Estimated by a model fitted to DFT

| Compound | Theory | Remark | Work of separation [J/m²] |
|---|---|---|---|
| Pnma CoB(001) on Im-3m Li(110) | estimated r2SCAN+rVV10 | - | 2.6 |
| P6/mmm YCu5(10-10) on P4/mmm SrNb4O6(001) | estimated r2SCAN+rVV10 | - | 1.9 |
| film of Ga(001) on WSi2(001) | estimated r2SCAN+rVV10 | - | 1.9 |
| film of Ti2O(01-11) on MoC(10-10) | estimated r2SCAN+rVV10 | - | 5.3 |
| film of TbHg(110) on CuAlTe2(110) | estimated r2SCAN+rVV10 | this method failed a lab check: work of separation | 1.4 |
| film of HoS(100) on MgO(100) | estimated r2SCAN+rVV10 | this method failed a lab check: work of separation | 0.6 |
| NiAl(110) bonded to VN(110) | estimated r2SCAN+rVV10 | this method has passed no lab check, and failed one on pairs that react | 3.1 |
| Fe(110) bonded to diamond-type C(110) | estimated r2SCAN+rVV10 | this method failed its lab check | 5.1 |
| P6/mmm YSi2(11-20) on I4/mmm WSi2(110) | estimated r2SCAN+rVV10 | - | 2.6 |
| Pm-3m SrHg(100) on Fm-3m Al(111) | estimated r2SCAN+rVV10 | - | 1.5 |
| film of RuAl(110) on Pt(110) | estimated r2SCAN+rVV10 | - | 4.3 |
| Fm-3m ErSb(100) on Cc Cu2GeS3(010) | estimated r2SCAN+rVV10 | this method failed a lab check: work of separation | 0.9 |
| film of Cd(10-10) on TaSi2(0001) | estimated r2SCAN+rVV10 | - | 1.9 |
| film of MoB(001) on tetragonal MoO2(001) | estimated r2SCAN+rVV10 | - | 2.2 |
| Cd(0001) bonded to Pd2Si(11−21) | estimated r2SCAN+rVV10 | this method has passed no lab check, and failed one on pairs that react | 1.8 |
| Rh(111) bonded to Y2Si2O7(110) | estimated r2SCAN+rVV10 | this method failed a lab check: a work of adhesion's change between two substrates | 1.1 |